Machine-learning estimates, not calculations

At the estimated DFT-HSE06 level, Br on N's site next to S on N's site in wurtzite AlN in P63mc shows a complex binding energy (Br_N⁰ + S_N⁺¹ ⇌ (Br_N-S_N)⁺¹, positive if bound) of 0.12 eV.